Estimates, from a fitted model

Columns: ML-estimated linear thermal expansion coefficient [10⁻⁶/K]; ML-estimated room-temperature thermal conductivity [W m⁻¹ K⁻¹]; ML-estimated bulk modulus [GPa]; ML-estimated atomic volume [Å³]; ML-estimated melting point [K]
In0.92Rh0.08 22.5 25.1 49.3 25 533
hexagonal Nb3 Pb1 Te6 (P6₃/mcm) 12.8 1.24 57 27 1506
Ge2 Ru5 9.4 9.7 253 13.8 1765
Al1 K1 S2 22.3 2.34 26.9 25 1266
Ni₁.₄₄Co₀.₃₆Sn 13.7 28.8 153 14.3 1250
F9 I1 S1 33.6 0.80 11.1 15.3 258
P₀.₈₅B₀.₁₅ 10.9 12.8 36.2 18.4 929
HoB₃.₉O₀.₁ 7.0 32.9 185 10.1 3019
Br3 C2 Hg3 I8 34.5 0.427 10.4 37 401
Si₀.₈Ru₀.₂ 8.2 10.4 158 14.8 1500
NdSc0.2In0.8O3 9.1 2.76 162 13.8 2109
Be1.8Zn0.2PN3 (Cmc21) 6.2 19.9 218 8.3 1806
B1 Cd1 13.7 47.6 107 13.3 1158
cubic Rb₀.₈Cs₀.₂ (Im3̄m) 62.9 31.9 2.39 95 332
CaV2W2O12 6.3 2.06 70 14.2 1298
Li12 S13 Sb4 21.3 1.20 26.9 20 926